Learned estimates of DFT results for real and hypothetical materials

ML-r²SCAN and PBEsol+U predicts that MnTe3Zn2 in Cc has a static dielectric constant of 10.7. ML-r²SCAN+rVV10 predicts that the rhombohedral CaPdF6(01-12)/rhombohedral RbLaO2(0001) interface, lattice match 2 (remark: this method failed a lab check) has a W_sep of 0.79 J m-2. ML-r²SCAN with HSE06 band edges predicts that substitutional Sc on the Ti site in BaTiF6 (barium fluorotitanate) in R-3m (Δμ at the growth limit of lowest defect ΔHf) (remark: further charges may be stable) has a formation energy ΔEf with the Fermi level at the center of the bandgap of 0.04 eV. ML-r²SCAN+rVV10 predicts that the ML PdS2/Rh(111) interface has an unrelaxed work of separation W_sep of 2.08 J m-2. ML-r²SCAN+rVV10 predicts that monolayer SnSe2 on Co(10-10) has an unrelaxed work of separation W_sep of 4.91 J m-2. ML-r2SCAN predicts that a neutral Ga-site vacancy in GaIr3Ta2 in I4_1md (μ_Ga at the Ga-rich limit) has a ΔEf of 1.72 eV. ML-r²SCANh gives LiS2Sc in R3m a static dielectric constant of 18.7. ML-r2SCAN gives an O11Sc2Si4(130) slab in C222_1 a surface energy of 1.20 J m-2. ML-r2SCAN predicts that amorphous As93Sr7 oxide (remark: a learned potential made the glass) has an E_form of -1.85 eV/atom. ML-r2SCAN predicts that B2BaO6Zn2 in P2_12_12_1 (remark: without LO-TO splitting) has a highest optical phonon frequency at Γ of 1344 1/cm. ML-r2SCAN gives a neutral As-site vacancy in As4GeSiZn2 in I-4 (μ_As at the As-rich limit) a ΔEf of 2.68 eV. ML-r2SCAN gives La3S4 in P63/m (remark: without LO-TO splitting) a highest optical phonon frequency at Γ of 269 1/cm.